| Formula | Space group | Method | Remark | Result |
|---|---|---|---|---|
| α-In2Se3 monolayer (tetrahedral In down) on a RuO2(110) electrode | - | ML-r2SCAN+rVV10 | - | unrelaxed work of separation W_sep 0.40 J m⁻² |
| SbYO4 | I41md | ML-r²SCAN | - | total (electronic + ionic) dielectric constant 14.5 |
| CaNi8Sb4 | I4/m | ML-r²SCAN | - | enthalpy of formation -0.24 eV/atom |
| L12 NbIr3(100) deposited on cubic ZnGa2O4(100) | - | ML-r2SCAN+rVV10 | this method failed a lab check | work of interfacial separation 3.38 J m⁻² |